These calculated values have been blurred a little, so none is exact

Task: estimate the approximate HSE06 result for the H_i-O_i pair in InGaZnO4 (P2/m) (an ordered alloy).
Answer: pair binding energy for a Fermi level at mid-gap 0.11 eV